| Compound | Symmetry | Case | Functional | ΔEf [eV] |
|---|---|---|---|---|
| CuNiGa | F-43m | neutral Ni vacancy, Ni-rich | ML-DFT-r2SCAN | 0.64 |
| La3AuZn3 | Imm2 | V_Au[0] center, Au-rich growth conditions | ML-DFT-r2SCAN | 1.99 |
| terbium hydroxide (Tb(OH)3) | P63/m | V_O[0] center, O-rich growth conditions | ML-DFT-r2SCAN | 3.82 |
| NiN2Se2 | C2/m | V_Ni[0] center, Ni-rich growth conditions | ML-r2SCAN+rVV10 | 2.41 |
| NpPO4 | P21/c | V_O[0] center, O-rich growth conditions | ML-r2SCAN+U | 5.22 |
| BaCu2Si2 | I4/mmm | neutral Cu vacancy, Cu-rich | ML-DFT-r2SCAN | 0.92 |
| Sr3MnTe3S | Pm | V_Mn[0] center, Mn-rich growth conditions | ML-r2SCAN+rVV10 | 2.48 |
| Cs2RaO2 | R-3m | V_O[0] center, O-rich growth conditions | ML-DFT-r2SCAN | 4.52 |
| Ag2CdTiS4 | Pmn21 | neutral S vacancy, S-rich | ML-DFT-HSE06 | 2.45 |
| MnAs4O7 | P1 | neutral O vacancy, O-rich | ML-r2SCAN+U | 2.90 |
| Al2TeS4 | I4/m | V_S[0] center, S-rich growth conditions | ML-r2SCAN+rVV10 | 2.80 |
| LaTa2O5N | P21 | neutral N vacancy, N-rich | ML-DFT-r2SCAN | 3.90 |